{"compound": "Co5TiSc2B2", "space_group": "No. 127", "system": "Sc and Ti on each other's sites, charge: 0", "method": "ML-r2SCAN", "energy to exchange two nearby atoms [eV]": 0.51}
{"compound": "CaAcGaSnO6", "space_group": "Pc", "system": "(112) surface", "method": "ML-r2SCAN", "surface energy [J/m2]": 1.36}
{"compound": "ZnFe2C", "space_group": "No. 166", "method": "ML-r2SCAN", "plasma frequency [eV]": 2.67}
{"compound": "IrY2", "space_group": "No. 129", "method": "ML-r²SCAN+rVV10", "bulk modulus [GPa]": 74}
{"compound": "TiRbTe2(010)", "space_group": "No. 15", "method": "ML-r2SCAN", "ionization energy [eV]": 3.81}
{"compound": "β-(Al0.25Ga0.75)2O3/β-Al0.5In0.25Ga1.25O3, (−201) orientation, at the in-plane lattice constant of β-Al1.25In0.5Ga0.25O3", "method": "an ML model of a dielectric-dependent hybrid + spin-orbit coupling", "remark": "this method failed a lab check", "hole barrier from the first layer into the second [eV]": -0.14}
{"compound": "Sc-terminated ScB2(0001) with a Mo(110) overlayer", "method": "ML-r²SCAN+rVV10", "remark": "this method failed a lab check", "work of separation [J/m²]": 3.88}
{"compound": "Ru3MoTm2(10-10)", "space_group": "No. 194", "method": "an ML model of the study of adsorption in HSE06 (starting from r²SCAN's structures)", "adsorption energy of S by HSE06 [eV]": -3.29}
{"compound": "a-SiO2/(U,In)Ox/a-HfO2 (U:In = 75:25 in the interlayer)", "method": "ML-r2SCAN", "remark": "a learned potential made the glass; this method failed a lab check; the HfO2 is largely crystalline", "threshold shift [V]": -0.174}
{"compound": "Fm-3m Xe(100) on a Pca21 PtGeSe(010) substrate", "method": "ML-r²SCAN+rVV10 with HSE06 band edges", "valence offset (film less substrate) [eV]": -2.53}
{"compound": "film of NbSn on HfO2", "method": "ML-r2SCAN", "remark": "a learned potential made the glass; this method failed a lab check", "effective work function [eV]": 4.32}
{"compound": "InAlP (In content 81.25%)/Al0.125Ga0.875As0.3125Sb0.6875, (001) orientation, at the in-plane lattice constant of InP", "method": "ML-HSE06 + spin-orbit coupling", "remark": "this method failed a lab check", "hole barrier from the first layer into the second [eV]": -1.01}
{"compound": "Zn4Se3S", "space_group": "No. 215", "system": "Pm-for-Zn substitution", "method": "ML-HSE06", "remark": "further charges may be stable; 4f levels left out", "transition level above valence band (+1/0) [eV]": 2.59}
{"compound": "GaMg2PN4", "space_group": "No. 31", "system": "Al-for-Ga substitution", "method": "ML-HSE06", "remark": "further charges may be stable", "transition level above valence band (0/-1) [eV]": 4.23}
{"compound": "amorphous S-Si (30 at.% Si, balance S)", "method": "ML-r²SCAN+rVV10", "remark": "a learned potential made the glass", "formation energy [eV/atom]": -0.58}
{"compound": "In0.9375Ga0.0625As0.5P0.4375Sb0.0625/GaSb, (001) orientation, at the in-plane lattice constant of InAs", "method": "ML-HSE06 + spin-orbit coupling", "remark": "this method failed a lab check", "electron barrier from the first layer into the second [eV]": 0.73}
{"compound": "Sn2Cu2ZrRb4I18(001)", "space_group": "No. 2", "method": "ML-r2SCAN", "surface energy [J/m2]": 0.06}
{"compound": "Be2Si3O8", "space_group": "No. 15", "system": "O vacancy, at the allowed chemical potentials that minimize its formation energy", "method": "ML-r²SCAN with HSE06 band edges", "remark": "further charges may be stable", "formation energy with Fermi level in mid gap [eV]": 1.62}
{"compound": "amorphous Te0.49In0.39Se0.12", "method": "ML-r²SCAN+rVV10", "remark": "a learned potential made the glass", "density [g/cm³]": 5.65}
{"compound": "Zn4SeS3", "space_group": "No. 160", "system": "Ag in an interstitial position", "method": "an ML model of the study of a defect (r²SCAN, against HSE06's band edges)", "remark": "further charges may be stable", "defect's formation energy in mid-gap, under the growth that favours it [eV]": 2.01}
{"compound": "Cu6Ga9PrYb2", "space_group": "No. 191", "method": "ML-r2SCAN", "plasma frequency [eV]": 4.00}
{"compound": "SnScSe3", "space_group": "No. 148", "system": "H in an interstitial position", "method": "an ML model of the study of a defect (r²SCAN+rVV10, against HSE06's band edges)", "remark": "further charges may be stable", "defect's formation energy in mid-gap, under the growth that favours it [eV]": 1.27}
{"compound": "Al2Cu2YTa(010)", "space_group": "No. 38", "method": "ML-r2SCAN", "work function [eV]": 3.87}
{"compound": "P63/mmc Ru(0001)/P63/mmc WSe2(0001) interface", "method": "ML-r²SCAN+rVV10", "remark": "this method failed a lab check", "work of separation [J/m²]": 1.28}
{"compound": "MoRh3 on 6H-SiC(000-1)", "method": "ML-r²SCAN with HSE06 band edges", "remark": "this method failed a lab check", "electron barrier [eV]": 1.05}
{"compound": "4H-SiC with an Al0.8Ga0.2O1.29N0.14 overlayer", "method": "ML-r²SCAN with hybrid band edges", "remark": "a learned potential made the glass; this method failed a lab check", "electron barrier [eV]": 0.26}
{"compound": "Mg2SiO4(100) with a CuAu(101) overlayer", "method": "ML-r²SCAN+rVV10 with HSE06 band edges", "electron barrier [eV]": 3.82}
{"compound": "Ag2ZnSiTe2Se2", "space_group": "Fmm2", "system": "(110) surface, from the bulk band edges", "method": "ML-HSE06", "ionization energy [eV]": 5.58}
{"compound": "Immm CsS(101)/Fm-3m CaF2(111) interface", "method": "ML-r²SCAN+rVV10", "remark": "this method failed a lab check", "work of separation [J/m²]": 0.22}
{"compound": "Co/Si(001) stack, with Au segregated at the interface", "method": "ML-r²SCAN with HSE06 band edges", "remark": "this method failed a lab check", "electron barrier [eV]": 0.64}
{"compound": "film of crystalline IrNi on Al2O3", "method": "ML-r2SCAN", "remark": "a learned potential made the glass; this method failed a lab check", "effective work function [eV]": 5.13}
{"compound": "C18H22Cl4N10O3Ga2", "space_group": "No. 12", "method": "ML-r²SCAN+rVV10", "formation energy [eV/atom]": -0.33}